Task: estimate the ML-r²SCAN+rVV10 result for GaS3Y in Ama2, orthorhombic.
Answer: band gap pressure coefficient -79 meV/GPa

Task: estimate the ML-r²SCAN+rVV10 result for BrH3O in P21/m, monoclinic.
Answer: band gap pressure coefficient 87 meV/GPa

Task: estimate the ML-r²SCAN result for N2Na2O9Te2 in Imm2, orthorhombic.
Answer: band gap pressure coefficient -33 meV/GPa

Q: What does ML-r²SCAN give for YMg3InCuS3O3 in P-1?
A: The band gap pressure coefficient is 13 meV/GPa.

Task: estimate the ML-r²SCAN result for Hf2TiZn2O8 in R-3c.
Answer: band gap pressure coefficient 7 meV/GPa

Q: What does ML-r²SCAN+rVV10 give for As9Cs6KSi5 in Ibam, orthorhombic?
A: The band gap pressure coefficient is -14 meV/GPa.

Task: estimate the ML-r²SCAN result for anti-bixbyite Mg3N2.
Answer: band gap pressure coefficient 39 meV/GPa

Q: What does ML-r²SCAN+rVV10 give for BrCl5PtTl2 in I4mm, tetragonal?
A: The band gap pressure coefficient is -119 meV/GPa.

Q: What does ML-r²SCAN give for CsCuS5 in Ibam, orthorhombic?
A: The band gap pressure coefficient is -37 meV/GPa.

Task: estimate the ML-r²SCAN result for BaO6TeW in P-1, triclinic.
Answer: band gap pressure coefficient -28 meV/GPa

Q: What does ML-r²SCAN give for BiO4Ru in P21/c, monoclinic?
A: The band gap pressure coefficient is -17 meV/GPa.

Task: estimate the ML-r²SCAN+rVV10 result for Cd3F8 in P21/c.
Answer: band gap pressure coefficient -9 meV/GPa

Task: estimate the ML-r²SCAN result for Cs3IrLiO4 in C2/c, monoclinic.
Answer: band gap pressure coefficient -14 meV/GPa

Q: What does ML-r²SCAN give for LiIO2F2 in P-1?
A: The band gap pressure coefficient is -47 meV/GPa.

Q: What does ML-r²SCAN+rVV10 give for Na3Se4V in I-43m, cubic?
A: The band gap pressure coefficient is -40 meV/GPa.

Task: estimate the ML-r²SCAN+U+rVV10 result for AsS5Sb in P21/c, monoclinic.
Answer: band gap pressure coefficient -100 meV/GPa

Q: What does ML-r²SCAN+U give for Mn2O4Sr in I41/amd, tetragonal?
A: The band gap pressure coefficient is -10 meV/GPa.

Task: estimate the ML-r²SCAN+U result for C7H5Cl2O2Re in P21/m, monoclinic.
Answer: band gap pressure coefficient -37 meV/GPa

Task: estimate the ML-r²SCAN+rVV10 result for AsSbTe3 in Pnma, orthorhombic.
Answer: band gap pressure coefficient -40 meV/GPa

Task: estimate the ML-r²SCAN+U result for Hf4NaO8Zn in P1, triclinic.
Answer: band gap pressure coefficient 6 meV/GPa

Task: estimate the ML-r²SCAN result for AlCDy3S7 in P63, hexagonal (remark: 4f levels left out).
Answer: band gap pressure coefficient -35 meV/GPa

Q: What does ML-r²SCAN give for Cs3N5W2 in I41, tetragonal?
A: The band gap pressure coefficient is 28 meV/GPa.

Task: estimate the ML-r²SCAN result for CdSiO3 in R-3.
Answer: band gap pressure coefficient 42 meV/GPa

Task: estimate the ML-r²SCAN result for GaMgO4Rh in P2, monoclinic.
Answer: band gap pressure coefficient 15 meV/GPa